Estimates, from a fitted model

Columns: ML-estimated Debye temperature [K]; ML-estimated Young's modulus E [GPa]; ML-estimated volume modulus [GPa]; ML-estimated Vickers hardness [GPa]
N2ScV (Pnma) | 788, 397, 247, 20
La3Co4Ge13 | 342, 140, 102, 5.0
LuBr3 | 136, 24.0, 17.7, 0.72
W4Cu2Te8 | 154, 51, 46.6, 2.7
Ga3Fe4P13 | 637, 262, 136, 10
BaCs2GeS2Se2 | 152, 25.2, 20.6, 1.4
K6In2Ag2Pd9S16 | 215, 41.2, 39.4, 1.9
BaSrTi2N4 (P4mm) | 405, 135, 107, 7.6
EuV2As2 | 272, 104, 62, 4.6
CaFe2As1.91P0.09 (I4/mmm) | 255, 71, 64, 3.6
NaPd3Ge2 | 265, 92, 104, 4.4
PrAl3Pd2 | 369, 156, 112, 6.7
IrOsPt3 | 311, 352, 311, 2.4
ZnHo2Pb2S2O14 | 323, 99, 103, 4.7
BaPIr3 | 212, 155, 144, 6.7
PtNi2P | 277, 157, 210, 4.8
Li2KCrAs2 | 273, 53, 32.3, 2.9
Nd0.2Pr1.8Ir2O7 | 405, 185, 182, 11
HfMgF | 339, 132, 93, 4.9
Na0.3K0.7 | 105, 3.22, 4.26, 0.12
MnVCoSi | 521, 273, 209, 11
BaCoP | 295, 89, 68, 4.8
La0.6Pr0.4Cu0.97Sb2 (P4/nmm) | 227, 78, 72, 2.6
NiSb3 | 239, 105, 88, 4.2
NdMnGe3 | 282, 123, 83, 4.4
CeRe2 | 186, 123, 180, 6.2
Zr2Pt (Pnma) | 219, 108, 143, 6.2
LaCoC2 | 446, 180, 148, 10
Dy2Ge6P4Se (R-3m) | 332, 111, 69, 5.8
La3Co4Sn12.3Si0.7 (Pm-3n) | 272, 116, 88, 4.3
NbIr2C2 | 336, 277, 303, 11
TbRuSn | 269, 135, 108, 4.5